Surrogate-model predictions (not calculations)

1. MgCd3S2O2 in P4/mbm: ML-r2SCAN shifted to the HSE06 gap n(589 nm) 2.48